Estimated by a model fitted to DFT

crystal  functional  remark  result
ditungsten boride (211)/tetragonal lead titanate (100) junction  ML-estimated r2SCAN+rVV10  this method failed a lab check: work of separation  work per unit area to separate the interface into two free surfaces 2.38 J m⁻²
Im-3m Cr(100) on Immm Nb3B4(001)  ML-estimated r2SCAN+rVV10  -  work per unit area to separate the interface into two free surfaces 3.73 J m⁻²
P4/mmm MnGa(001) on R-3m RbNdSe2(10-11)  ML-estimated r2SCAN+rVV10  this method failed a lab check: work of separation  work per unit area to separate the interface into two free surfaces 1.02 J m⁻²
hexagonal cobalt (10-11)/AgScSe2 (10-10) junction  ML-estimated r2SCAN+rVV10  this method failed a lab check: work of separation  work per unit area to separate the interface into two free surfaces 1.85 J m⁻²
niobium (110)/iridium (111) junction  ML-estimated r2SCAN+rVV10  -  work per unit area to separate the interface into two free surfaces 5.89 J m⁻²
NbRu (101)/rubidium azide (001) junction  ML-estimated r2SCAN+rVV10  this method failed a lab check: work of separation  work per unit area to separate the interface into two free surfaces 1.91 J m⁻²
magnesium oxide (100)/iron trigallide (001) junction  ML-estimated r2SCAN+rVV10  -  work per unit area to separate the interface into two free surfaces 0.81 J m⁻²
PtCoO2 (01-12)/LiAlGe (110) junction  ML-estimated r2SCAN+rVV10  this method failed a lab check: work of separation  work per unit area to separate the interface into two free surfaces 2.06 J m⁻²
HfRu (111)/Rb2HgO2 (101) junction  ML-estimated r2SCAN+rVV10  this method failed a lab check: work of separation  work per unit area to separate the interface into two free surfaces 2.04 J m⁻²
silver (100)/KDyS2 (10-14) junction  ML-estimated r2SCAN+rVV10  this method failed a lab check: work of separation  work per unit area to separate the interface into two free surfaces 0.84 J m⁻²
interface between cerium (001) and MnP-type palladium monosilicide (111)  ML-estimated r2SCAN+rVV10  this method has passed no lab check, and failed one on pairs that react  reversible work per unit area to separate the interface into two free surfaces 3.02 J m⁻²